Surrogate-model predictions

compound; space group; case; theory; result
β-Ga2O3; -; defect pair of an iron-on-gallium substitution and a sodium-on-gallium substitution (Fe(Ga)–Na(Ga)); estimated hybrid DFT (HSE06); binding energy (positive if they attract) (Fe_Ga(0) + Na_Ga(0) → Fe_Ga–Na_Ga(0)) 0.47 eV
α-quartz SiO2; P3221; Cd on Si's site next to Se on O's site; ML-predicted hybrid DFT (HSE06); binding energy (positive if they attract) (between neutral defects) 3.92 eV
h-BN; P6_3/mmc; defect pair of antisite boron on the nitrogen sublattice and interstitial lithium (B(N)–Li(i)); surrogate hybrid DFT (HSE06); binding energy (positive if they attract) (B_N(-1) + Li_i(+1) → B_N–Li_i(0)) 1.84 eV
4H-SiC; -; defect pair of a boron-on-carbon substitution and a fluorine-on-silicon substitution (B(C)–F(Si)); ML-predicted hybrid DFT (HSE06); binding energy (positive if they attract) (B_C(0) + F_Si(+2) → B_C–F_Si(+2)) 3.15 eV
monoclinic HfO2; -; defect pair of an arsenic-on-oxygen substitution and a scandium-on-hafnium substitution (As(O)–Sc(Hf)); ML-hybrid DFT (HSE06); binding energy (positive if they attract) (Fermi level at mid-gap) -0.12 eV
anatase (TiO2); -; defect pair of a boron-on-titanium substitution and interstitial hydrogen (B(Ti)–H(i)); estimated hybrid DFT (HSE06); binding energy (positive if they attract) (Fermi level at the conduction band's bottom) 0.72 eV
α-SnO; P4/nmm; defect pair of the oxygen vacancy and interstitial chlorine (V(O)–Cl(i)); estimated hybrid DFT (HSE06); binding energy (positive if they attract) (v_O(0) + Cl_i(+1) → v_O–Cl_i(+1)) 1.38 eV
wurtzite GaN; P63mc; W on Ga's site next to interstitial vanadium (V, which isn't a vacancy); ML-estimated hybrid DFT (HSE06); binding energy (positive if they attract) (W_Ga(+1) + vanadium_i(+1) → W_Ga–vanadium_i(+2)) 0.44 eV
cubic In2O3; -; defect pair of a calcium-on-indium substitution and a nitrogen-on-oxygen substitution (Ca(In)–N(O)); estimated hybrid DFT (HSE06); binding energy (positive if they attract) (Ca_In(-1) + N_O(+3) → Ca_In–N_O(+2)) 1.87 eV
2H-WSe2; -; defect pair of a tantalum-on-tungsten substitution and interstitial carbon (Ta(W)–C(i)); ML-estimated hybrid DFT (HSE06); binding energy (positive if they attract) (Ta_W(-1) + C_i(+1) → Ta_W–C_i(0)) 0.66 eV
monoclinic ZrO2; P2_1/c; defect pair of a boron-on-zirconium substitution and an yttrium-on-zirconium substitution (B(Zr)–Y(Zr)); surrogate hybrid DFT (HSE06); binding energy (positive if they attract) (B_Zr(+1) + Y_Zr(-1) → B_Zr–Y_Zr(0)) 1.37 eV
A-La2O3; -; defect pair of the oxygen vacancy and interstitial lithium (V(O)–Li(i)); ML-predicted hybrid DFT (HSE06); binding energy (positive if they attract) (v_O(-2) + Li_i(0) → v_O–Li_i(-2)) 0.78 eV